Estimates, from a fitted model

For each compound: ML-estimated band gap energy [eV]; ML-estimated incompressibility [GPa]; ML-estimated thermal conductivity k [W m⁻¹ K⁻¹]
lithium aluminum disulfide, 4.84, 50, 10
Tl0.8In0.89Sn0.11Se2, 1.75, 24, 0.46
HoPdSb, 0.21, 100, 2.7
Fe2CaH12O10, 2.82, 64, 2.6
GdBP2O8, 7.50, 100, 4.3
TbMgO3, 5.02, 160, 4.9
CoTl2S2 [Immm, No. 71], 1.01, 33, 1.3
NaNi0.9Zn0.1F3, 5.23, 74, 2.9
Ba2Zr2PbSe8, 1.19, 44, 0.52
KSbMoO5, 3.46, 27, 1.7
GeTe6.25Bi4S0.75, 0.27, 38, 0.73
YbTeP, 0.54, 55, 1.6
Au0.8Cu0.2Se, 0.60, 40, 1.1
BI0.04N0.96, 5.48, 140, 69
Ti0.97Nb0.05S2, 0.70, 46, 5.1
SrVLa2O6, 0.99, 110, 1.8
Nb2Rb3Se11, 1.57, 17, 0.75
Rb0.05Cs0.95ClO4, 7.72, 15, 1.1
Hg5KCl11, 3.87, 17, 0.37
Ga1.53Sb0.47Se0.06, 0.76, 52, 8
ZnSe0.25S0.75, 3.24, 74, 8
Be8Na6S11, 4.15, 44, 3.3
Cd6SbP5, 0.91, 60, 1.5
Sc0.76Y0.24N, 1.33, 210, 10